This document contains no calculations or measurements, only machine-learned estimates of what each named method would give. Some random noise has been added.

The binding energy (separated minus paired, all defects neutral) obtained with surrogate HSE06 for the nearest-neighbour pair of Mg at a site normally held by Zn and H at an interstitial site in ZnS is 1.0 eV.
The surrogate HSE06 value of the pair binding energy for a pair of adjacent defects in Sc2O3 comprising Si at a site normally held by O and H occupying one O site (remark: all defects neutral) is -0.1 eV.
The neutral-state binding energy for the F_i defect and P on the O sublattice side by side in SnO (P4/nmm), according to surrogate HSE06, is 0.2 eV.
The defect-defect binding energy obtained with surrogate HSE06 for a complex of a single Ag atom replacing Zn and substitutional Fe on the Zn site at nearest-neighbour separation in ZnS (F-43m) (remark: all defects neutral) is 3.6 eV.
The binding energy (separated minus paired, all defects neutral) that surrogate HSE06 assigns to one Bi atom in place of a host F atom and the O-on-F substitution in adjacent positions in the fluorite CaF2 lattice is about 1.89 eV.
Checked the surrogate HSE06 pair dissociation energy (energy needed to split the neutral pair into isolated neutral defects) for a single Sb atom replacing Ga and Sc at a site normally held by Ga on neighbouring sites in zinc-blende GaAs and got about 0.6 eV.
For an extra Cr atom between lattice sites immediately neighbouring the Bi_Zr substitutional defect in ZrO2 (P21/c), the pair binding energy (neutral charge states, negative if unbound) expected from surrogate HSE06 is 1.39 eV.
Evaluating the pairing energy (isolated neutral defects minus neutral pair, positive if bound) for the As_S substitutional defect next to a single Sb atom replacing S in ZnS with surrogate HSE06 gives about 1.4 eV.
Going by surrogate HSE06, the binding energy (separated minus paired, all defects neutral) for Mn occupying one Sr site in the first coordination shell of the V_Sr defect in tetragonal SrTiO3 should be 2.4 eV.
